Predictions of a model fitted to DFT for possibly hypothetical materials:

- Y5Sn2SbS11 (P-1, No. 2): ML-r2SCAN+rVV10 (remark: without LO-TO splitting) highest-frequency Γ mode without LO–TO splitting 326 cm^-1
- V2P24O41 (P222, No. 16): ML-DFT (r2SCAN) (remark: without LO-TO splitting) highest-frequency Γ mode without LO–TO splitting 1221 cm^-1